At the ML-HSE06 level, orthorhombic MoSc2LuN4 in #26 shows an estimated electronic band gap of 0.23 eV.
At the ML-HSE06 level, rhombohedral Pt5Cu5Co4Fe6O20 in #146 shows an estimated electronic band gap of 1.85 eV.
According to ML-HSE06, rhombohedral Y3TlRb4O8 in #166 has an estimated electronic band gap of 2.93 eV.
According to ML-HSE06, orthorhombic WZn2SrN4 in #61 has an estimated electronic band gap of 3.49 eV.
At the ML-HSE06 level, orthorhombic Na2Si2O5 in #57 shows an estimated electronic band gap of 6.21 eV.
At the ML-HSE06 level, orthorhombic Ga7Ta3SrBaO20 in #44 shows an estimated electronic band gap of 5.24 eV.
According to ML-DD-r2SCANH with spin-orbit coupling, monoclinic Al2TlSb3 in #9 has an estimated electronic band gap of 0.94 eV.
At the ML-G0W0 with spin-orbit coupling level, triclinic HgLaCsO3 in #1 shows an estimated electronic band gap of 4.56 eV.